Nb5Rh4Pt (P4/mmm) by ML-r2SCAN => Debye temp. 375 K
Sc2MgTi2 (Immm) by ML-r2SCAN => worst-axis resistivity scaling figure of merit ρ$_0$ × λ 54 ×10⁻¹⁶ Ω m²
cubic vanadium dihydride (111) with an indium monoselenide (0001) [P6$_3$/mmc] overlayer by ML-r2SCAN+rVV10 => closest atomic contact across the interface 2.71 Å
As$_2$BeCaSr (Cmc2$_1$, #36) by ML-HSE06 => estimated band gap with SOC 1.07 eV
C$_2$CoZr$_4$ (Cmcm, #63) by ML-r2SCAN => 11 component of the elastic stiffness tensor in Voigt notation 313 GPa
Sr3IrO6 (P21/c) by ML-r2SCAN and PBEsol+U => band center of the strongest IR absorption 594 cm^-1
CdCl$_{12}$Ga$_2$NiV (P$\bar{1}$, #2) by ML-r2SCAN+U+rVV10 => density of states effective mass for electrons 9.7 m0
Ag$_3$Al$_8$Sn (P422, #89) by ML-r2SCAN => E 70 GPa
Ca$_2$P$_2$O$_7$ (calcium diphosphate) (P$\bar{1}$, #2) by ML-r2SCAN => Frohlich constant for electrons 3.01
Ba$_3$GdIn$_2$ (Cmcm, #63) by ML-r2SCAN => minimum plasma frequency 1.04 eV
GdMoO$_6$Zn$_2$ (R$\bar{3}$m, #166) by ML-r2SCAN => net spin moment 0.201 Bohr magnetons per atom
CaGe$_5$ (I4/mmm, #139) by ML-r2SCAN => energy of the lowest plasmon mode 15.4 eV
AsCa$_2$GeSb (P2$_1$/m, #11) by ML-r2SCAN+rVV10 => CIELAB lightness L* 68.6
Na5I2Br3 (C2/m) by ML-HSE06 => estimated lowest direct bandgap including spin-orbit interaction 4.49 eV
CuGe$_3$Ti$_5$ (P6$_3$/mcm, #193) by ML-r2SCAN => formation energy with SOC -0.58 eV per atom
Ag$_3$Ba$_4$Sb$_{20}$ (P4mm, #99) by ML-r2SCAN => net spin moment 0.000 Bohr magnetons per atom
KNbO$_6$U (P2$_1$, #4) by ML-r2SCAN => electron effective mass m$_e$* along the c direction 18.6 m0
C$_{16}$H$_{17}$FO$_5$ (P$\bar{1}$, #2) by ML-r2SCAN+rVV10 shifted to the HSE06 gap => estimated optical absorption onset relative to E$_g$ 0.036 eV
Cu2SrI4 (I-42m) by ML-r2SCAN+rVV10 and r2SCAN => maximum piezoelectric coupling k² for the thickness mode 0.82 %
Ba$_3$Nb$_2$O$_{18}$Sb$_4$ (P3m1, #156) by ML-HSE06 => electronic zero-frequency reflectivity R(0) 0.098
P21/c SrNb2O6(010) on Ia-3d Gd3Ga5O12(110) by ML-r2SCAN+rVV10 => interface dipole barrier 0.87 eV
Pt$_3$Si$_3$Y$_8$ (P$\bar{6}$2m, #189) by ML-r2SCAN => K/G 2.64
Sr4Cu2Te3SI4 (P4/mnc) by ML-r2SCAN+U+rVV10 => D$_{calc}$ 5.29 g/cc
Rb$_4$Te$_4$Zr (I$\bar{4}$2m, #121), for T = 300 K by ML-r2SCAN+rVV10 => upper cut-off frequency enclosing 90% of the integrated spectral thermal conductivity κ(ω) 52.6 cm^-1